At the ML-r2SCAN level, Ta12Ti25Ru5W8 [C2, No. 5] shows a DOS(EF) of 1.01 per eV per atom.
At the ML-r²SCAN+rVV10 level, C18H18N2 [P-1, No. 2] shows an elastic modulus c66 of 6.4 GPa.